crystal & symmetry & method & ρ$_{0λ}$ product [×10⁻¹⁶ Ω m²] \\
\hline
Sr4Sn3Pt2 & C2/m & ML-r²SCAN & 30.9 \\
Mg$_{14}$SiSn & Amm2, No. 38 & ML-r²SCAN & 15.4 \\
Ir-Cu-Al compound IrCuAl$_{2}$ & Cmmm, No. 65 & ML-r²SCAN & 27.1 \\
Mg3Nb7V2Ir4Ru4 & P-3m1 & ML-r²SCAN & 31.7 \\
Ba5AuP & P21/m & ML-r2SCAN+rVV10 & 84 \\
Cr-Ni-Au compound CrNi$_{3}$Au & C2/m, No. 12 & ML-r²SCAN & 16.6 \\
Ir-Sn compound IrSn$_{2}$ & Fm$\bar{3}$m, No. 225 & ML-r²SCAN & 12.5 \\
Ba-La-Y compound Ba$_{2}$La$_{2}$Y & Cmme, No. 67 & ML-r²SCAN & 30.3 \\
TmNi12B6 & No. 166 & ML-r²SCAN & 14.0 \\
V-W-Ir compound VWIr & Cmcm, No. 63 & ML-r²SCAN & 8.9 \\
Sc$_{4}$ZnGa$_{2}$CuGe$_{12}$Ir$_{3}$ & P$\bar{6}$m2, No. 187 & ML-r²SCAN & 22.2 \\
Ga$_{2}$Ag$_{6}$BiB$_{9}$ (gallium silver bismuth boride) & C2/m, No. 12 & ML-r²SCAN & 24.0 \\
Mg-Ni-Ga compound MgNi$_{5}$Ga$_{4}$ & P4/mmm, No. 123 & ML-r²SCAN & 8.4 \\
Y-La-Ag-Zn compound YLaAg$_{2}$Zn$_{2}$ & P$\bar{3}$m1, No. 164 & ML-r²SCAN & 13.7 \\
Ce$_{7}$Si$_{14}$TcIr$_{14}$Ru$_{3}$ & Cmm2, No. 35 & ML-r²SCAN & 33.9 \\
Sc9Ge11 & Pmmn & ML-r²SCAN & 26.8 \\
Al-Ni-Sn compound Al$_{4}$NiSn & P4/mcc, No. 124 & ML-r²SCAN & 13.4 \\
Y6Pt5Al & P1 & ML-r²SCAN & 25.4 \\
Ba$_{3}$IrTe$_{5}$ (barium iridium telluride) & P6$_{3}$/mcm, No. 193 & ML-r²SCAN & 55.0 \\
Sc$_{5}$TiVSb$_{4}$P & P$\bar{3}$m1, No. 164 & ML-r²SCAN & 44.5 \\
Ag5NiS4 & Immm & ML-r²SCAN & 32.0 \\
Y-Pt-Al compound Y$_{5}$Pt$_{2}$Al & I4/mcm, No. 140 & ML-r²SCAN & 25.6 \\
V2AuAl & I4/mmm & ML-r²SCAN & 14.6 \\
Ni3Al2Si & P4/mmm & ML-r²SCAN & 9.7 \\